Machine-learning estimates (not first-principles results):

(Ta2O5)0.538(SiO2)0.323(GeO2)0.138 glass by ML-r2SCAN+rVV10 (remark: a learned potential made the glass) => gravimetric density 6.10 g/cm3
SmAg3Te3 (R-3, #148) by ML-r2SCAN+rVV10 => electron band mass 0.36 mₑ